ML estimates for real and hypothetical materials

crystal	symmetry	functional	electronic contribution to the dielectric constant
BeAl4S7	C2/m	ML-HSE06	5.66